# Estimates from a network trained on simulations for possibly hypothetical materials (not calculations)

crystal  symmetry  functional  largest longitudinal g [mV m/N]
ZrCu2Pd2Br8F8  #23  ML-r2SCAN and HSE06  63
BaCa3Si3CO12  #150  ML-DFT-r2SCAN  33
Li4SnS4  #114  ML-DFT-r2SCAN  66
Os2Ga5Al  #35  ML-DFT-r2SCAN  11